Estimated by a model fitted to DFT

| crystal | space group | case | theory | remark | result |
|---|---|---|---|---|---|
| zinc-blende InP | F-43m | Ti on In's site next to interstitial F | ML-estimated DFT-HSE06 | shallow levels aren't counted | E_CBM - E(0/2+) 1.29 eV |
| β-gallium oxide | C2/m | interstitial vanadium diffusion, doubly positive | ML-predicted DFT-r2SCAN | - | migration barrier 0.82 eV |
| diamond-cubic carbon | Fd-3m | diffusion of the F_{C}-V_{C} complex, singly positive | ML-estimated DFT-HSE06 | - | migration barrier 6.77 eV |
| zinc-blende gallium arsenide | F-43m | complex of Cr at an interstitial site and a Sc substitutional on Ga | ML-DFT-HSE06 | - | complex binding energy (Sc_{Ga} (q = 0) + Cr_{i} (q = +2) ⇌ (Sc_{Ga}–Cr_{i}) (q = +2), > 0 is attractive) 0.24 eV |
| alpha-Al2O3 | R-3c | Sn on Al's site next to interstitial Cu | surrogate DFT-HSE06 | - | complex binding energy (EF at the CBM, > 0 is attractive) 0.82 eV |
| alpha-quartz silica | P3_221 | complex of a Si-site vacancy and a Sr substitutional on Si | surrogate DFT-HSE06 | shallow levels aren't counted | E(1−/0) - E_VBM 2.98 eV |
| rutile germanium dioxide | P4_2/mnm | complex of a Mg substitutional on Ge and a Fe substitutional on Ge | estimated DFT-HSE06 | shallow levels aren't counted | E(1−/0) - E_VBM 1.08 eV |
| diamond-cubic silicon | Fd-3m | interstitial Pt diffusion, singly positive | surrogate DFT-r2SCAN | - | migration barrier 0.36 eV |
| ordered Hf0.5Zr0.5O2 | Pc | complex of a Sb substitutional on Zr and a Mg substitutional on Hf, ordered arrangement of the alloy atoms | estimated DFT-HSE06 | shallow levels aren't counted | E(3−/1−) - E_VBM 4.2 eV |
| polar orthorhombic hafnium oxide | Pca2_1 | complex of a Ti substitutional on Hf and a Ca substitutional on Hf | ML-estimated DFT-HSE06 | shallow levels aren't counted | E(2−/0) - E_VBM 1.26 eV |
| rock-salt tantalum carbide | Fm-3m | diffusion of the Sn_{Ta}-V_{Ta} complex | ML-estimated DFT-r2SCAN | - | migration barrier 4.78 eV |
| wurtzite zinc oxide | P6_3mc | complex of Li at an interstitial site and a C substitutional on O | surrogate DFT-HSE06 | shallow levels aren't counted | E_CBM - E(1+/3+) 2.13 eV |
| B1 magnesium oxide | - | complex of Li at an interstitial site and Cl at an interstitial site | ML-estimated DFT-HSE06 | - | complex binding energy (neutral pair from neutral constituents, > 0 is attractive) 2.98 eV |
| IGZO | P2/m | complex of Cr at an interstitial site and a F substitutional on O, ordered arrangement of the alloy atoms | ML-estimated DFT-HSE06 | shallow levels aren't counted | E(2+/3+) - E_VBM 1.57 eV |
| 4H-silicon carbide | P6_3mc | diffusion of the Ba_{Si}-V_{Si} complex, doubly positive | estimated DFT-r2SCAN | - | migration barrier 5.23 eV |
| zinc-blende ZnSe | - | complex of Cu at an interstitial site and a Ti substitutional on Zn | ML-predicted DFT-HSE06 | shallow levels aren't counted | E(1+/2+) - E_VBM 1.06 eV |